Surrogate-model predictions (not first-principles results).

| Crystal | Symmetry | Theory | Result |
|---|---|---|---|
| Ba₂Ca(AlO₃)₂ | C2/c | ML-r2SCAN0 | electronic part of the relative permittivity (ε_el) 2.99 |
| Na₄Ge₂Te₅ | P1̄ | ML-hybrid DFT (HSE06) | electronic part of the relative permittivity (ε_el) 6.34 |
| Ag₁₀Si₄O₁₃ | P1̄ | ML-DFT (r2SCAN) | electronic part of the relative permittivity (ε_el) 4.68 |
| SrLaMnTaO₆ | P2₁ | ML-r2SCAN+U and HSE06 | electronic part of the relative permittivity (ε_el) 4.25 |
| BaSn₁₆GeS₃₅ | R3̄m | ML-hybrid DFT (HSE06) | electronic part of the relative permittivity (ε_el) 6.20 |
| Sr₂LaIrO₆ | C2/m | ML-DFT (r2SCAN) | ion-clamped dielectric constant (r²SCAN) 6.16 |
| SrAl₂V₂NiO₁₀ | P3̄m1 | ML-r2SCAN+U and HSE06 | electronic part of the relative permittivity (ε_el) 3.37 |
| LaIn(BO₃)₂ | P1̄ | ML-DFT (r2SCAN) | electronic part of the relative permittivity (ε_el) 3.45 |
| BaCa₂Hg₂Pt₄Se₉ | P1 | ML-r2SCAN and r2SCAN+rVV10 | electronic part of the relative permittivity (ε_el) 9.5 |
| CaReO₃ | Imm2 | ML-hybrid DFT (HSE06) | electronic part of the relative permittivity (ε_el) 6.12 |
| Y₅Ir₂O₁₂ | C2/m | ML-DFT (r2SCAN) | electronic part of the relative permittivity (ε_el) 7.40 |
| K₂SbF₅ | Cmcm | ML-DFT (r2SCAN) | electronic part of the relative permittivity (ε_el) 2.21 |
| Cs₅Sb₂Nb₃O₁₀Cl₁₀ | Pmm2 | ML-DFT (r2SCAN) | electronic part of the relative permittivity (ε_el) 3.21 |
| C7H5NSSe | P21/c | ML-DFT (r2SCAN) | electronic part of the relative permittivity (ε_el) 3.55 |
| C₁₃H₁₆N₂O₃Pd | P1̄ | ML-DFT (r2SCAN) | ion-clamped dielectric constant (r²SCAN) 3.01 |
| HgGa₂Se₂ | R3̄m | ML-r2SCAN and r2SCAN+rVV10 | electronic part of the relative permittivity (ε_el) 7.39 |
| KCu2PSe4 | I-42m | ML-DFT (r2SCAN) | ion-clamped dielectric constant (r²SCAN) 7.42 |
| BaMgF4 | Cmcm | ML-hybrid DFT (HSE06) | electronic part of the relative permittivity (ε_el) 2.18 |
| AuRhSe₂ | R3̄m | ML-DFT (r2SCAN) | electronic part of the relative permittivity (ε_el) 13.7 |
| MgSbO₂Cl | P2₁/m | ML-DFT (r2SCAN) | electronic part of the relative permittivity (ε_el) 3.82 |
| Ag₂GeSiS₄ | Pmn2₁ | ML-hybrid DFT (HSE06) | electronic part of the relative permittivity (ε_el) 6.75 |
| CaIr₂As₂ | P3₂21 | ML-DFT (r2SCAN) | electronic part of the relative permittivity (ε_el) 30.4 |
| LiGaSiSe4 | I-4 | ML-DFT (r2SCAN) | ion-clamped dielectric constant (r²SCAN) 5.53 |
| SrLu2O4 | I-42d | ML-r2SCAN and HSE06 | electronic part of the relative permittivity (ε_el) 3.81 |